- amorphous 75SiO2–25Ga2O3 (mol%): ML-r²SCAN with HSE06's shift (remark: a learned potential made the glass; this method failed a lab check) predicted optical gap E_opt from Tauc extrapolation 4.78 eV
- LaS contact on Ge(110): ML-r²SCAN with HSE06 band edges (remark: this method failed a lab check) electron injection barrier 0.74 eV